| Crystal | Symmetry | System | Functional | Remark | Result |
|---|---|---|---|---|---|
| Na3ZrF7 | Cm | - | ML-r²SCAN | - | hole mass 11.9 m₀ |
| amorphous SiO2/HfO2 with an oxide layer of 75% B and 25% Be | - | - | ML-r²SCAN | a learned potential made the glass; this method failed a lab check; the HfO2 is largely crystalline | ΔVt -0.054 V |
| tetragonal HfCrIr2 | P4/mmm | (2 1 0) slab | ML-r²SCAN | - | E_surf 2.55 J m-2 |
| monoclinic SrLaMgTaO6 | Pc | Li_Mg defect, in the growth regime where the defect forms most readily | ML-r2SCAN with HSE06 band edges | further charges may be stable | defect formation enthalpy with the Fermi energy at midgap -0.32 eV |
| In0.8125Al0.1875P/In0.4375Al0.5625As on InP(001) | - | - | ML-HSE06 with spin–orbit coupling | this method failed a lab check | CBO (In0.4375Al0.5625As relative to In0.8125Al0.1875P) 0.06 eV |
| InGaFe2Cu4 | Fm-3m | (110) surface | ML-RPBE | - | RPBE-calculated nitrogen adsorption energy ΔE_N* -0.09 eV |
| triclinic CuNiAs2O7 | P1 | - | ML-r2SCAN+U | - | B0 108 GPa |
| tetragonal Cs2MgYbTe2 | P-4m2 | - | ML-r2SCAN+rVV10 | - | electron band mass 0.48 m₀ |
| orthorhombic Sc3MnCo2 | Pmma | Sc vacancy migration, path: the easiest | ML-r2SCAN on a learned potential's paths | - | barrier height for migration 0.63 eV |
| Na7PN4 | P42/nmc | - | ML-r²SCAN | - | estimated energy gap 1.07 eV |
| P4/mmm TlAlF4(001) on I41/a BaWO4(001) | - | - | ML-r2SCAN+rVV10 with HSE06 band edges | - | VBO (TlAlF4 relative to BaWO4) 1.12 eV |
| orthorhombic MgNiO3 | Cmcm | (0 1 1) slab | an ML model of the study of adsorption in HSE06 (starting from r2SCAN+rVV10's structures) | - | adsorption energy E_ads of H at the HSE06 level -2.67 eV |
| tetragonal LaYAg2Sb4 | P4mm | - | ML-r2SCAN+rVV10 | - | ΔEf -0.77 eV atom⁻¹ |
| melt-quenched amorphous phosphorus-tellurium-selenium (11 at.% P, 27 at.% Te and 62 at.% Se) | - | - | ML-r2SCAN+rVV10 | a learned potential made the glass | ΔE_form 0.06 eV atom⁻¹ |
| ZrTiPd | Imma | (211) surface | ML-r²SCAN | - | work function 3.83 eV |
| NaSmO2 | R-3m | - | ML-r²SCAN | - | static dielectric constant κ 16.2 |
| tetragonal Ti4MnNi3Pb2Sb2 | I-4m2 | (0 0 1) slab | ML-r²SCAN | - | work function 3.83 eV |
| orthorhombic Mo2SiSe6 | Cmm2 | Co_Mo defect | an ML model of the study of a defect (r2SCAN+rVV10, against HSE06's band edges) | further charges may be stable | defect formation energy (DFE) with EF at the center of the band gap, under defect-favoring growth conditions 1.84 eV |
| F-43m GaP(100) on Pnma YFeO3(100) | - | - | ML-r2SCAN+rVV10 | this method failed a lab check | work per unit area to separate the interface into two free surfaces 1.35 J m-2 |
| CuMnC2 | I-42d | Cu migration by the interstitial mechanism, charge: 1, path: the easiest | ML-HSE06 on a learned potential's paths | - | barrier height for migration 0.37 eV |
| Lu2ZnInSbSe7 | P21/m | - | ML-DD-r2SCANH with spin-orbit coupling | - | estimated energy gap 1.63 eV |
| TaMnNi14 | P4/mmm | - | ML-r²SCAN | - | modulus of elasticity in shear 94 GPa |
| tetragonal CaHfNi2Sb2 | P-4m2 | - | ML-r²SCAN | - | static dielectric constant κ 21.0 |
| Pb (100)/1L-Sb2Te3 contact | - | - | ML-r2SCAN+rVV10 | - | ideal work of separation (unrelaxed) 0.40 J m-2 |